ML-r²SCAN+rVV10 predicts that triclinic C₁₄H₂₆Cd₂Ir₄O₁₀ in P-1, no. 2 has a K0 of 21 GPa.